Estimates, from a fitted model

For each compound: ML-estimated melting point [K]; ML-estimated thermal conductivity k [W/(m K)]; ML-estimated bulk modulus [GPa]; ML-estimated volume per atom [Å³]
CeAg₈O₆ | 1176 0.94 89 15.2
SeMn2 | 1370 4.14 64 16.4
KFe₂Cl₅ | 792 1.17 20.3 24
Mo₇Nb₃ | 2536 101 239 16.3
Te3PPb | 858 0.78 28.2 31
K₄CaCl₆ | 963 1.64 19.0 30
RbCaBr3 | 970 0.85 17.7 35
SrZr | 1237 14.1 28.2 35